# Predictions of a model fitted to DFT for known or invented materials

HfB2/Si (001) Schottky junction, with N segregation / ML-DFT-r2SCAN / γ_int 1.81 J/m2
Nb3Au2 on GaN(10-10) / ML-DFT-r2SCAN / γ_int 1.07 J/m2
ZrPd3 on AlN(000-1) / ML-DFT-r2SCAN / γ_int 2.03 J/m2
ScH2 on ZnSe(001) / ML-DFT-r2SCAN / γ_int -0.57 J/m2
Ta2Ni/ZnTe (110) Schottky junction / ML-DFT-r2SCAN / γ_int 1.15 J/m2
ScGa/GaN (10-10) Schottky junction / ML-DFT-r2SCAN / γ_int 0.07 J/m2
Zr/β-Ga2O3 (100) Schottky junction / ML-DFT-r2SCAN / γ_int -5.29 J/m2
Hf2Si/GaAs (001) Schottky junction / ML-DFT-r2SCAN / γ_int 0.53 J/m2